Estimated by a model fitted to DFT

Zr(0001) on Zr<sub>5</sub>Si<sub>3</sub>(10-10) by ML-estimated r2SCAN+rVV10 => ideal work of separation 3.73 J m-2
Pt<sub>3</sub>Te<sub>4</sub>(0001) on CaSnF<sub>6</sub>(01-12) by ML-estimated r2SCAN+rVV10 (remark: this method failed a lab check: work of separation) => ideal work of separation 0.16 J m-2
ScB<sub>2</sub>(11-20) on TaB<sub>2</sub>(10-11) by ML-estimated r2SCAN+rVV10 => ideal work of separation 2.97 J m-2
P6/mmm YSi2(11-20) on P4132 Ta3Al2C(110) by ML-estimated r2SCAN+rVV10 => ideal work of separation 2.87 J m-2